Estimated by a model fitted to DFT

bcc Ta(100) on a monoclinic CaGa$_4$O$_7$(100) substrate by ML-r²SCAN+rVV10 (remark: this method failed a lab check: work of separation) => work of separation 3 J m⁻²
hexagonal Tm(0001) on a monoclinic TaSb$_2$(20$\bar{1}$) substrate by ML-r²SCAN+rVV10 => work of separation 2.7 J m⁻²
cubic Ir(111) on a hexagonal FeSn(0001) substrate by ML-r²SCAN+rVV10 => work of separation 5.3 J m⁻²
tetragonal TiAlN$_2$(001) [rock salt (100)] on a chalcopyrite CuInTe$_2$(001) substrate by ML-r²SCAN+rVV10 (remark: this method failed a lab check: work of separation) => work of separation 1.3 J m⁻²
B2 YAg(110) on a B2 HoMg(100) substrate by ML-r²SCAN+rVV10 => work of separation 2 J m⁻²
tetragonal MnPd(001) on a fcc Cu(111) substrate by ML-r²SCAN+rVV10 => work of separation 3 J m⁻²
bcc Mo(110) on a trigonal La$_2$O$_2$S(0001) substrate by ML-r²SCAN+rVV10 (remark: this method failed a lab check: work of separation) => work of separation 1.5 J m⁻²
tetragonal TiAl(110) on a trigonal Ag$_2$F(10$\bar{1}$0) substrate by ML-r²SCAN+rVV10 => work of separation 3 J m⁻²
hexagonal GaN(10$\bar{1}$0) on an orthorhombic MgSiN$_2$(010) substrate by ML-r²SCAN+rVV10 => work of separation 1.7 J m⁻²
tetragonal Ta$_2$Ni(211) on a cubic AuZn(110) substrate by ML-r²SCAN+rVV10 => work of separation 3.6 J m⁻²
P-1 Te3SeO8(001) on Immm LiC(101) by ML-r²SCAN+rVV10 => work of separation 0.4 J m⁻²
Pm-3m CoAl(100) on Pm-3m TmTl(111) by ML-r²SCAN+rVV10 => work of separation 3.6 J m⁻²
C2/c Cu6Sn5(001) on F-43m AlSb(110) by ML-r²SCAN+rVV10 (remark: this method failed a lab check: work of separation) => work of separation 1.2 J m⁻²
orthorhombic Ta$_3$N$_5$(110) on an orthorhombic ZnGeN$_2$(010) substrate by ML-r²SCAN+rVV10 => work of separation 1.7 J m⁻²
P63/mmc SrIn2P2(10-10) on R-3m TlBiS2(10-14) by ML-r²SCAN+rVV10 => work of separation 0.6 J m⁻²
Fd-3m LaPt2(100) on Fm-3m LiBr(100) by ML-r²SCAN+rVV10 (remark: this method failed a lab check: work of separation) => work of separation 0.6 J m⁻²
R-3m Pt3Te4(0001) on F-43m GaAs(111)B by ML-r²SCAN+rVV10 (remark: this method failed a lab check: work of separation) => work of separation 0.5 J m⁻²
Ca(001) on Al-ended Ti2AlC(0001) (211 MAX structure) by ML-r²SCAN+rVV10 (remark: this method has passed no lab check, and failed one on pairs that react) => work of separation 1.5 J m⁻²
cubic ScAuSn(100) on a zircon-type TaBO$_4$(110) substrate by ML-r²SCAN+rVV10 => work of separation 1 J m⁻²
Pm-3m RuAl(111) on Pnma Ni2Si(101) by ML-r²SCAN+rVV10 => work of separation 4.7 J m⁻²
cubic Fe(110) on an antiperovskite Ti$_3$AlN(110) substrate by ML-r²SCAN+rVV10 => work of separation 4.7 J m⁻²
tetragonal TiAl(101) on a rhombohedral KNdS$_2$(10$\bar{1}$1) substrate by ML-r²SCAN+rVV10 (remark: this method failed a lab check: work of separation) => work of separation 1 J m⁻²
Pnnm Pd2B(010) on Pnnm NiSb2(010) by ML-r²SCAN+rVV10 => work of separation 1.8 J m⁻²
hexagonal Ti(0001) on a tetragonal SrHCl(001) substrate by ML-r²SCAN+rVV10 (remark: this method failed a lab check: work of separation) => work of separation 0.7 J m⁻²